Estimated by a model fitted to DFT

ML-HSE06 run on MgO (Fm-3m), Re on Mg's site next to Re on Mg's site finished: pair binding energy ((Re_Mg-Re_Mg)⁺⁵ from Re_Mg⁺² + Re_Mg⁺³, positive if bound) = -2.23 eV
ML-estimated HSE06 run on zinc blende GaAs (F-43m), (Li_i–Sc_Ga) defect complex finished: pair binding energy (n-type limit, E_F = E_c, positive if bound) = 0.07 eV
surrogate HSE06 run on alpha-SnO (P4/nmm), (Va_O–Ge_Sn) defect complex finished: pair binding energy ((Ge_Sn-Va_O)⁺² from Ge_Sn⁰ + Va_O⁺², positive if bound) = 0.14 eV
surrogate HSE06 run on Ge-I, (Li_i–Bi_Ge) defect complex finished: pair binding energy ((Bi_Ge-Li_i)⁰ from Bi_Ge⁺¹ + Li_i⁺¹ + 2 e⁻, positive if bound) = 0.06 eV
ML-HSE06 run on beta-Si3N4, (Zr_Si–P_Si) defect complex finished: pair binding energy ((P_Si-Zr_Si)⁻² from P_Si⁻¹ + Zr_Si⁻¹, positive if bound) = 0.77 eV
ML-HSE06 run on cubic In2O3, (Li_i–H_i) defect complex finished: pair binding energy (neutral pair from neutral constituents, positive if bound) = -0.22 eV
ML-HSE06 run on w-AlN, (Li_Al–C_Al) defect complex finished: pair binding energy ((C_Al-Li_Al)⁻³ from C_Al⁻¹ + Li_Al⁻², positive if bound) = -0.28 eV
estimated HSE06 run on diamond cubic Si (Fd-3m), interstitial Co next to interstitial H finished: pair binding energy ((Co_i-H_i)⁺² from Co_i⁺¹ + H_i⁺¹, positive if bound) = -0.2 eV
estimated HSE06 run on 2H-MoS2 (P63/mmc), Ge on Mo's site next to Ta on Mo's site finished: pair binding energy ((Ge_Mo-Ta_Mo)⁻² from Ge_Mo⁻¹ + Ta_Mo⁻¹, positive if bound) = -0.42 eV
ML-predicted HSE06 run on cubic BAs, (F_As–C_As) defect complex finished: pair binding energy (neutral pair from neutral constituents, positive if bound) = 1.73 eV
ML-predicted HSE06 run on hexagonal GaN, (N_i–Ta_Ga) defect complex finished: pair binding energy ((Ta_Ga-N_i)⁺¹ from Ta_Ga⁺¹ + N_i⁰, positive if bound) = 2.13 eV
ML-predicted HSE06 run on 4H-SiC (P6_3mc), substitutional vanadium on the carbon site neighboring substitutional boron on the carbon site finished: pair binding energy (E_F = E_v + E_g/2, positive if bound) = 0.73 eV
ML-estimated HSE06 run on α-Al2O3 (R-3c), (Al_i–Be_Al) defect complex finished: pair binding energy ((Be_Al-Al_i)⁻¹ from Be_Al⁻¹ + Al_i⁰, positive if bound) = 1.64 eV
ML-predicted HSE06 run on alpha-quartz SiO2, (Mg_Si–Li_Si) defect complex finished: pair binding energy ((Li_Si-Mg_Si)⁻² from Li_Si⁻¹ + Mg_Si⁻¹, positive if bound) = 1.75 eV
ML-HSE06 run on zinc-blende SiGe (F-43m), Cr on Si's site next to interstitial O, an ordered alloy finished: pair binding energy (neutral pair from neutral constituents, positive if bound) = 0.42 eV
ML-predicted HSE06 run on monoclinic ZrO2 (P2_1/c), (Li_i–Hf_Zr) defect complex finished: pair binding energy (Fermi level at the host's own trapped hole's level, positive if bound) = 0.01 eV
ML-predicted HSE06 run on Si2N2O (Cmc21), Ge on Si's site next to a vacancy of Si finished: pair binding energy ((Ge_Si-Va_Si)⁻³ from Ge_Si⁰ + Va_Si⁻³, positive if bound) = 0.37 eV
ML-predicted HSE06 run on 2H-WS2 (P6_3/mmc), (Zr_W–B_W) defect complex finished: pair binding energy (E_F = E_v + E_g/2, positive if bound) = -0.09 eV
ML-HSE06 run on wurtzite ZnO (P63mc), S on O's site next to Sn on Zn's site finished: pair binding energy ((S_O-Sn_Zn)⁺¹ from S_O⁰ + Sn_Zn⁺¹, positive if bound) = -0.08 eV
surrogate HSE06 run on hexagonal La2O3, (N_i–C_i) defect complex finished: pair binding energy ((C_i-N_i)⁺⁷ from C_i⁺⁴ + N_i⁺³, positive if bound) = -1.1 eV
ML-HSE06 run on wurtzite BeO, (Mg_Be–Cd_Be) defect complex finished: pair binding energy (E_F = E_v + E_g/2, positive if bound) = -0.02 eV
ML-estimated HSE06 run on diamond (C), (Be_i–As_C) defect complex finished: pair binding energy ((As_C-Be_i)⁺² from As_C⁺¹ + Be_i⁺¹, positive if bound) = -1.21 eV
estimated HSE06 run on monoclinic HfZrO4 (Pc), (Va_O–P_Zr) defect complex, an ordered alloy finished: pair binding energy ((P_Zr-Va_O)⁻³ from P_Zr⁻³ + Va_O⁰, positive if bound) = 1.32 eV
ML-HSE06 run on cubic Sc2O3 (Ia-3), (Li_i–F_O) defect complex finished: pair binding energy ((F_O-Li_i)⁺² from F_O⁺¹ + Li_i⁺¹, positive if bound) = -0.24 eV
estimated HSE06 run on zinc-blende GaSb (F-43m), C on Sb's site next to Cu on Ga's site finished: pair binding energy (p-type limit, E_F = E_v, positive if bound) = -0.18 eV
ML-HSE06 run on hafnon (HfSiO4), (Se_O–F_O) defect complex finished: pair binding energy ((F_O-Se_O)⁺¹ from F_O⁺¹ + Se_O⁰, positive if bound) = 0.37 eV
surrogate HSE06 run on cubic GaP, (H_i–Cu_i) defect complex finished: pair binding energy ((Cu_i-H_i)⁺² from Cu_i⁺¹ + H_i⁺¹, positive if bound) = -0.16 eV
ML-predicted HSE06 run on fluorite CaF2, (F_i–P_Ca) defect complex finished: pair binding energy ((P_Ca-F_i)⁻⁴ from P_Ca⁻³ + F_i⁻¹, positive if bound) = -0.65 eV
ML-predicted HSE06 run on tetragonal rutile SnO2, (Zr_Sn–Ca_Sn) defect complex finished: pair binding energy ((Ca_Sn-Zr_Sn)⁻¹ from Ca_Sn⁻¹ + Zr_Sn⁰, positive if bound) = 0.5 eV
ML-estimated HSE06 run on monoclinic HfO2 (P2_1/c), (O_i–La_Hf) defect complex finished: pair binding energy ((La_Hf-O_i)⁺¹ from La_Hf⁻¹ + O_i⁺², positive if bound) = 1.25 eV
estimated HSE06 run on rutile GeO2, (K_i–Sb_Ge) defect complex finished: pair binding energy ((Sb_Ge-K_i)⁺² from Sb_Ge⁺¹ + K_i⁺¹, positive if bound) = -0.36 eV
ML-HSE06 run on ceria (CeO2) (Fm-3m), Al on Ce's site next to C on O's site finished: pair binding energy (E_F = E_v + E_g/2, positive if bound) = 2.72 eV